About these data: all values are estimated by a machine-learned model of the named method and are neither calculated nor measured. Some random noise has been added.

If you need the interface segregation energy (lowest-energy interface site minus semiconductor bulk site) for an interstitial vanadium atom sitting between the Hf5Si3 film and the Ge(100) surface (remark: an idealized interface), ML-predicted DFT-r2SCAN gives about -2.7 eV.
The short answer is that the ML-predicted DFT-r2SCAN work of adhesion (energy per area to part the interface into relaxed surfaces, leaving the impurity where the energy is lower) for the Ir(001)-on-bixbyite-type Y2O3(110) interface carrying a sheet density of 8.8e14 H atoms per cm² (remark: not checked against measurements) is about 1.2 J/m2.
Estimated work of separation after relaxation for Ga(010) on bixbyite-type Y2O3(110) with 8.8 atoms of Zr per square nanometre between them (remark: this method failed a lab check: a work of adhesion's change between two substrates) (ML-predicted r²SCAN+rVV10): about 1.7 J/m2.
Estimated interfacial work of separation (both surfaces relaxed, impurity retained by the one that binds it more strongly) for the interface between NiAl(110) and rhombohedral perovskite-type LaAlO3(10-10) containing 1.0e15 atoms/cm² of H (remark: not checked against measurements) (ML-predicted DFT-r2SCAN): 0.4 J/m2.
Entry for an extra Ru atom between lattice sites at an interface site in the Zn (hcp)/Si(100) stack (remark: an idealized interface): ML-predicted DFT-r2SCAN interface segregation energy (referenced to the dopant inside the semiconductor, negative if the best interface site attracts it) = -2.0 eV.
We consider Sn(100)/wurtzite-type ZnO(10-10) with a sheet density of 6.8e14 Cr atoms per cm² between film and substrate (remark: this method failed a lab check: a work of adhesion's change between two substrates), for which the ML-predicted r²SCAN+rVV10 relaxed work of adhesion is about 1.6 J/m2.
In the case of the vacancy-centred In4V cluster in diamond-cubic Ge after capturing one Ta atom in an interstitial position (remark: all defects neutral), the binding energy of the added interstitial from ML-predicted DFT-HSE06 is 2.0 eV.
Estimated binding energy (isolated defects minus complex) for neutral defects for W_{Ga}-V_{Ga} in GaP (ML-predicted DFT-HSE06): 0.8 eV.
Next is an interstitial Mn atom in the interfacial region of Sr5Ge3/Si(110) (remark: an idealized interface), where ML-predicted DFT-r2SCAN puts the interface segregation energy (lowest-energy interface site minus semiconductor bulk site) at -1.5 eV.
